Surrogate-model predictions

hexagonal NbB2 (10-11) grown on cubic IrAs3 (110) was studied in ML-predicted r2SCAN+rVV10 (remark: this method failed a lab check: work of separation), where its work of separation equals 1.94 J/m².
Within ML-predicted r2SCAN+rVV10, P4/nmm InBi(001) on R-3c Al2O3(11-23) (remark: this method failed a lab check: work of separation) is found to have a work of separation of 0.63 J/m².
Re (0001) on LaGaO3 (120) was studied in ML-predicted r2SCAN+rVV10 (remark: this method failed a lab check: a work of adhesion's change between two substrates), where its work of separation equals 1.66 J/m².
Within ML-predicted r2SCAN+rVV10, monoclinic Ga2Se3 (010) grown on tetragonal CuAlS2 (101) is found to have a work of separation of 0.47 J/m².